About these data: all values are estimated by a machine-learned model of the named method and are neither calculated nor measured. Some random noise has been added.

The predicted relaxed separation work for the interface between Co(0001) and baddeleyite-type HfO2(111) containing 2.1 B atoms per square nanometre (remark: this method failed a lab check: a work of adhesion's change between two substrates), using ML-r2SCAN+rVV10, is 1.4 J/m².
With exchange and correlation described by ML-DFT-r2SCAN, the segregation energy (minimum dopant energy over interface sites minus its energy within the semiconductor) for interstitial Na placed at the ZrC-on-Si(111) interface (remark: an idealized interface) is about -0.5 eV.
We report the ML-DFT-r2SCAN impurity-modified work of separation for the Rh(111)/O-terminated PtCoO2(0001) interface after the addition of an amount of S equivalent to 0.14 ML (remark: not checked against measurements) as about 2.0 J/m².
The ML-DFT-HSE06 result for the overall cluster binding energy (all species neutral, positive when more stable than the fully separated parts) of the dopant-decorated vacancy As2Be2V in diamond cubic Si is 6.6 eV.
Entry for Ca(Ge)-O(Ge) in zinc-blende Si0.5Ge0.5 (F-43m, #216, ordered arrangement of the alloy atoms): ML-DFT-HSE06 binding energy E_b (energy released on pairing) for neutral pair from neutral constituents = 3.4 eV.
At the ML-DFT-HSE06 level, the trap binding energy (last interstitial only, all species neutral, positive if trapped) for the defect in diamond-cubic Ge (Fd-3m) made by adding a single Zr interstitial to a single In2V defect is about 2.1 eV.
The table lists the ML-DFT-HSE06 complex binding energy (energy cost of separating the pair) for neutral pair from neutral constituents for Nb on Ge's site next to interstitial Cu in zinc-blende SiGe (F-43m, an ordered alloy) as about 0.94 eV.
We report the ML-DFT-r2SCAN best-site segregation energy for one B atom in place of a host Ge atom at the interface that Ge(001) forms with Zr0.2Ti0.8O2 (remark: an idealized interface; a learned potential made the glass) as -1.6 eV.
The ML-DFT-r2SCAN functional places the film-substrate work of separation (including relaxation, with the impurity remaining on the surface where it is more stable) for Au(111) on Ti-terminated Ti2SC(0001) with 4.8e14 H atoms per square centimetre trapped beneath the film (remark: not checked against measurements) at 2.24 J/m².
Density functional theory with ML-DFT-HSE06 puts the association energy for neutral pair from neutral constituents (energy released on pairing) for a Wᵢ-Sᵢ pair in silicon-I at about 0.6 eV.
Our ML-DFT-r2SCAN estimate of the segregation energy per atom (most stable interface position minus a position inside the semiconductor) for the Cl interstitial at the buried interface of Zr5Ge3-covered Si(001) (remark: an idealized interface) is -4.6 eV.
